# Output of a DFT surrogate for materials that may not exist (not calculations)

When H$_{16}$C$_{15}$N$_{10}$Cl$_6$O$_3$ (space group P$\bar{1}$) is calculated with ML-r²SCAN+rVV10, the hole effective mass is 9.2 mₑ.
We ran ML-r²SCAN+rVV10 on C5H8O5N2 (space group P-1) and found that its hole effective mass is 7.9 mₑ.
When C6H18B3Cl6N3Ge3 (space group R3c) is calculated with ML-r²SCAN+rVV10, the hole effective mass is 4.9 mₑ.
We ran ML-r²SCAN+rVV10 on K$_4$ScNp$_3$Se$_8$ (space group R$\bar{3}$m) and found that its hole effective mass is 0.86 mₑ.
We ran ML-r²SCAN+rVV10 on Nb$_3$In$_3$AgO$_8$F$_7$ (space group P$\bar{1}$) and found that its hole effective mass is 6.6 mₑ.
When Rb$_2$KNpO$_5$ (space group Immm) is calculated with ML-r²SCAN, the hole effective mass is 3.23 mₑ.
When Pr4Co3PdO14 (space group P-1) is calculated with ML-r²SCAN+U, the hole effective mass is 3.15 mₑ.
We ran ML-r²SCAN on Ba$_2$Ca$_9$Si$_4$H$_2$N$_{12}$ (space group P3m1) and found that its hole effective mass is 3.5 mₑ.
We ran ML-r²SCAN on BaH(OH) (space group P4/nmm) and found that its hole effective mass is 1.12 mₑ.
We ran ML-r²SCAN on Pb$_2$PtF$_6$ (space group P$\bar{1}$) and found that its hole effective mass is 4.6 mₑ.
We ran ML-r²SCAN on Zn$_{15}$PdO$_{16}$ (space group P2$_1$2$_1$2) and found that its hole effective mass is 4.1 mₑ.
We ran ML-r²SCAN on Li$_4$MgAs$_2$ (space group R$\bar{3}$m) and found that its hole effective mass is 0.61 mₑ.
We ran ML-r²SCAN+U on Mo3O4(VO4)3 (space group P-1) and found that its hole effective mass is 5.0 mₑ.
When SrCaVGeTe2O12 (space group P-1) is calculated with ML-r²SCAN, the hole effective mass is 18.2 mₑ.
When Li$_4$MgCo$_3$O$_8$ (space group C2/m) is calculated with ML-r²SCAN+U, the hole effective mass is 4.2 mₑ.
We ran ML-r²SCAN+U on Sr2CrZrO6 (space group Fm-3m) and found that its hole effective mass is 3.3 mₑ.
When CsSrInCl6 (space group P21) is calculated with ML-r²SCAN+rVV10, the hole effective mass is 11.3 mₑ.
When Ca$_2$SrWN$_4$ (space group Pmn2$_1$) is calculated with ML-r²SCAN, the hole effective mass is 2.71 mₑ.
When Li$_3$BiSO$_6$ (space group C2) is calculated with ML-r²SCAN+U, the hole effective mass is 2.63 mₑ.
When Tl$_2$NbO$_3$F (space group I4mm) is calculated with ML-r²SCAN+rVV10, the hole effective mass is 0.84 mₑ.
We ran ML-r²SCAN+rVV10 on Rb$_2$YLaO$_4$ (space group P2/m) and found that its hole effective mass is 2.05 mₑ.
We ran ML-r²SCAN+rVV10 on (H$_3$O)HSO$_4$ (space group P2$_1$2$_1$2$_1$) and found that its hole effective mass is 15.7 mₑ.
When Rb$_2$AuCl$_5$ (space group I4mm) is calculated with ML-r²SCAN+rVV10, the hole effective mass is 2.00 mₑ.
We ran ML-r²SCAN+rVV10 on NASICON-type KZr$_2$(AsO$_4$)$_3$ and found that its hole effective mass is 2.97 mₑ.